Neural-network predictions for materials that may not exist (not simulated directly):

Calculations on C-terminated tungsten carbide-type MoC (0001) with a CoAl (110) overlayer with ML-r2SCAN+rVV10 (remark: this method failed a lab check) yield a work of separation of 5.73 J/m². Calculations on Ga-terminated 211 MAX-type Ti2GaC (0001) with a CuZn (110) overlayer with ML-r2SCAN+rVV10 (remark: this method failed a lab check) yield a work of separation of 2.66 J/m². Calculations on La(001) on Ta-ended Ta2N(10−11) (ε-Fe2N structure) with ML-r2SCAN+rVV10 (remark: this method failed a lab check) yield a work of separation of 3.12 J/m². With ML-r2SCAN+rVV10, we obtain for delafossite-type PdCoO2 (01−11) with a Rh (111) overlayer (remark: this method failed a lab check) a work of separation of 2.60 J/m². Calculations on TaN-terminated TaN (11−21) (ε-TaN type) with a NiAl (110) overlayer with ML-r2SCAN+rVV10 (remark: this method failed a lab check) yield a work of separation of 2.71 J/m². Calculations on MnP-type IrSi (010) with a Pt (111) overlayer with ML-r2SCAN+rVV10 (remark: this method failed a lab check) yield a work of separation of 4.17 J/m². With ML-r2SCAN+rVV10, we obtain for W(110) on MoSi-ended Mo3Si(001) (A15 structure) (remark: this method failed a lab check) a work of separation of 4.87 J/m². With ML-r2SCAN+rVV10, we obtain for rock salt-type NbN (001) with a Pb (111) overlayer (remark: this method failed a lab check) a work of separation of 1.05 J/m². With ML-r2SCAN+rVV10, we obtain for Zr-terminated orthorhombic perovskite-type CaZrO3 (010) with a Sb (0001) overlayer (remark: this method failed a lab check) a work of separation of 0.43 J/m². With ML-r2SCAN+rVV10, we obtain for trigonal boria-type B2O3 (01−11) with a Mo (110) overlayer (remark: this method failed a lab check) a work of separation of 0.78 J/m². With ML-r2SCAN+rVV10, we obtain for Ce(111) on LiTaO3(11−20) (lithium niobate structure) (remark: this method failed a lab check) a work of separation of 2.07 J/m². With ML-r2SCAN+rVV10, we obtain for Sc-terminated aluminium diboride-type ScB2 (0001) with an Au (111) overlayer (remark: this method failed a lab check) a work of separation of 3.91 J/m². With ML-r2SCAN+rVV10, we obtain for M′-fergusonite-type YTaO4 (−111) with a Na (110) overlayer (remark: this method failed a lab check) a work of separation of 0.53 J/m². Calculations on Pd(111) on AlN(11−20) (wurtzite structure) with ML-r2SCAN+rVV10 (remark: this method failed a lab check) yield a work of separation of 2.29 J/m². With ML-r2SCAN+rVV10, we obtain for δ-MoN-type MoN (10−10) with a CuZn (110) overlayer (remark: this method failed a lab check) a work of separation of 1.94 J/m². With ML-r2SCAN+rVV10, we obtain for CrB-type TaB (111) with a Ce (001) overlayer (remark: this method failed a lab check) a work of separation of 3.36 J/m². Calculations on ZrO2 (110) (polar orthorhombic hafnia type) with a Li (110) overlayer with ML-r2SCAN+rVV10 (remark: this method failed a lab check) yield a work of separation of 1.64 J/m². With ML-r2SCAN+rVV10, we obtain for V(110) on BaF2(110) (fluorite structure) (remark: this method failed a lab check) a work of separation of 0.71 J/m². With ML-r2SCAN+rVV10, we obtain for CrB-type VB (101) with a Ta (110) overlayer (remark: this method failed a lab check) a work of separation of 5.08 J/m². Calculations on CuAu(101) on TiC(110) (rock salt structure) with ML-r2SCAN+rVV10 (remark: this method failed a lab check) yield a work of separation of 3.09 J/m². With ML-r2SCAN+rVV10, we obtain for Ti-terminated 211 MAX-type Ti2AlN (0001) with a Ni (001) overlayer (remark: this method failed a lab check) a work of separation of 5.79 J/m². With ML-r2SCAN+rVV10, we obtain for TiN(001) on KCl(110) (rock salt structure) (remark: this method failed a lab check) a work of separation of 0.36 J/m². With ML-r2SCAN+rVV10, we obtain for TiSi-terminated Mn5Si3-type Ti5Si3 (10−11) with a Ru (0001) overlayer (remark: this method failed a lab check) a work of separation of 4.56 J/m². Calculations on V-terminated A15-type V3Si (001) with a La (111) overlayer with ML-r2SCAN+rVV10 (remark: this method failed a lab check) yield a work of separation of 2.87 J/m².